## KBiS2 (R-3m), at 300 K
ML-r²SCAN+rVV10 results
lattice part of the thermal conductivity along c: 1.3 W/m·K